Within ML-r2SCAN+rVV10, Fr2PtCl6 in Fm-3m, #225 is found to have an electron DOS effective mass of 1.82 m_0.
C13H12N2O4S2 in P-1, #2 was studied in ML-r2SCAN+rVV10, where its electron DOS effective mass equals 7.1 m_0.
K2CrCl3F in Cmmm, #65 was studied in ML-r2SCAN+U+rVV10, where its electron DOS effective mass equals 4.2 m_0.
Within ML-DFT (r2SCAN), YP7 in P21/c, #14 is found to have an electron DOS effective mass of 1.04 m_0.
HgHfSnCl6 in P312 was studied in ML-r2SCAN+rVV10, where its electron DOS effective mass equals 7.3 m_0.
BiPdScO3 in P21/m, #11 was studied in ML-r2SCAN+rVV10, where its electron DOS effective mass equals 1.15 m_0.
ordered Cs1.5K1.5Sr2NpSe6 in Imma, #74 was studied in ML-r2SCAN+rVV10, where its electron DOS effective mass equals 4.8 m_0.
Within ML-r2SCAN+U, NaBaTlF6 in P3m1, #156 is found to have an electron DOS effective mass of 0.84 m_0.